Machine-learning estimates for real and hypothetical materials.

According to ML-DD-RSH-CAM, Cu substituting for Sr in Sr(SCN)2 (C2/c, #15) (remark: further charges may be stable) has an E(0/-) - E_VBM of 2.8 eV. According to ML-r2SCAN with HSE06 band edges, a vacant Ag site in cerium erbium silver selenide CeErAg2Se4 (Cmm2, #35) (remark: further charges may be stable; 4f levels left out) has an E(0/-) - E_VBM of 0.2 eV. At the ML-HSE06 hybrid DFT level, Y8P3SeS4 (P4/mmm) shows an estimated band gap of 0.0 eV. According to ML-HSE06 hybrid DFT, CsAs3I8 (Cmcm, #63) has an estimated band gap of 1.6 eV. At the ML-r2SCAN meta-GGA level, Ni3V2O8 (Cmce) shows an orientation-averaged linear expansion coefficient α(300 K) of 7 ppm/K. According to ML-r2SCAN meta-GGA, C14H12CoN4O5 (C2/m, #12) (at T = 300 K) has an isotopically pure lattice thermal conductivity of 2.1 W/m·K. According to ML-r2SCAN+rVV10 with HSE06 band edges, monolayer SnSe on Zn(0001) (remark: this method failed a lab check) has an n-type barrier height of 0.7 eV. According to ML-r2SCAN meta-GGA, the cobalt aluminum germanide Co4AlGe (Pna2_1, #33) has an elastic shear modulus of 76 GPa. At the ML-r2SCAN and HSE06 level, the copper zinc gallium selenide CuZn2GaSe4 (I-42m, #121) shows a low-frequency dielectric constant of 10. According to ML-HSE06 with spin–orbit coupling, the junction between GaSb and In0.625Al0.375As0.75Sb0.25, strained to InAs (001) (remark: this method failed a lab check) has a CBO (In0.625Al0.375As0.75Sb0.25 relative to GaSb) of -0.4 eV. At the ML-r2SCAN with HSE06 band edges level, a RhSn2 contact on 4H-SiC(0001) (remark: this method failed a lab check) shows an n-type barrier height of 1.5 eV. According to ML-r2SCAN meta-GGA, a TiAl3 contact on Si(001), with Ge segregation has a specific interfacial energy of 1.1 J/m².